Estimates, from a fitted model

ML-estimated compression modulus [GPa]
HfBrO 43.1
EuMoO4 89
Mo2Si3 210
Mg0.2Cd0.8O 148
CdAsS 46.1
Al2Si2O7 163
TeAl6 (space group Pm-3m) 62
Zn3Ce 68
SmZnYb 34.7
HfSrSiO5 (space group P2_1/c) 113
IrPd (space group Fm-3m) 265
Mn3Cu0.16Sn0.84N0.86 109
RbCr5Te8 40.9
BrO4Sb 29.9
MnS6 16.5
FeH2C6SO4 17.9